These calculated values have been blurred a little, so none is exact.

With the approximate r2SCAN+rVV10 functional, the ideal work of separation for Al3Sc(111) on V2O5(001) (shcherbinaite structure) (remark: the interface didn't stay intact; this method failed its lab check) works out to 2.9 J m⁻².
As for fluorine substituting for oxygen in α-alumina, the metastable (0/-) thermodynamic transition level above the valence band edge with approximate DFT-HSE06 comes out at 7.0 eV.
Turning to B vacancy in h-BN (P63/mmc) (remark: v_B can rearrange into a lower defect), the approximate DFT-HSE06 (-/2-) thermodynamic transition level above the valence band edge amounts to about 3.98 eV.
Evaluating the ΔΦBn for S_Si in the film at the a-Ti₀.₅₀Si₀.₅₀/Si interface (wide sample 10, site 8, coordination: 5 Ti, 4 Si) with approximate r2SCAN (VASP, relaxed, k points: 3) gives about 0.04 eV.
The value we adopt for the approximate HSE06 with spin–orbit coupling VBM of In₀.₂₅Ga₀.₇₅P relative to Zn₀.₈₁₂₅Mg₀.₁₈₇₅Se of the In₀.₂₅Ga₀.₇₅P/Zn₀.₈₁₂₅Mg₀.₁₈₇₅Se interface on Ge(110) is 0.76 eV.
Turning to vacancy-mediated gallium diffusion on the ruthenium sublattice in hcp ruthenium (P6₃/mmc), the approximate DFT-r2SCAN activation energy for diffusion amounts to 4.62 eV.
Here the interface segregation energy with respect to a bulk-like site in GaN for scandium substituted for aluminum or gallium at the interface between AlN and the GaN(0001) substrate (2.85×10¹⁴/cm²) is given by approximate DFT-r2SCAN as about -0.2 eV.
Question: For a defect pair of silicon on a lattice site and tin on a lattice site in diamond-cubic germanium (Fd3̄m), what is the E_bind (isolated defects minus complex) for neutral defects in approximate DFT-HSE06? Answer: about -0.55 eV.
We report the approximate r2SCAN+rVV10 with HSE06 band edges VBM of BaSi₂O₅ relative to ScBO₃ for Pnma BaSi2O5(100) on R-3c ScBO3(10-14) as about -0.94 eV.
